Approximate values from a learned model for real and hypothetical materials (not calculations).

Q: What does ML-r2SCAN give for LaNiMo3PN5 (P4, no. 75)?
A: The imaginary part of the dielectric constant due to interband transitions at 3 eV is 13.

Task: estimate the ML-r2SCAN result for Ca8Mg2Cu (C2/m, no. 12).
Answer: imaginary part of the dielectric constant due to interband transitions at 3 eV 3.0

Task: estimate the ML-r2SCAN result for CaAu2Mg (Pnma).
Answer: imaginary part of the dielectric constant due to interband transitions at 3 eV 5.7

Task: estimate the ML-r2SCAN result for Zr3Zn (P4/mmm, no. 123).
Answer: imaginary part of the dielectric constant due to interband transitions at 3 eV 15

Q: What does ML-r2SCAN give for YHfZn2 (P4/mmm, no. 123)?
A: The imaginary part of the dielectric constant due to interband transitions at 3 eV is 14.

Task: estimate the ML-r2SCAN result for Hf2RhPd (C2/m, no. 12).
Answer: imaginary part of the dielectric constant due to interband transitions at 3 eV 13

Q: What does ML-r2SCAN give for ZrHf2Mn3 (P4/mmm, no. 123)?
A: The imaginary part of the dielectric constant due to interband transitions at 3 eV is 12.

Q: What does ML-r2SCAN give for Sr10In45PtAu14 (Pmmn, no. 59)?
A: The imaginary part of the dielectric constant due to interband transitions at 3 eV is 12.